{"compound": "Cl₆CsI₁₄Pa₃", "space_group": "C2/c", "method": "ML-r2SCAN+rVV10 shifted to the HSE06 gap", "direct absorption at 589 nm [per μm]": 0.2}
{"compound": "Ga₄MnS₈Zn", "space_group": "C2", "method": "ML-r2SCAN shifted to the HSE06 gap", "direct absorption at 589 nm [per μm]": 0.0}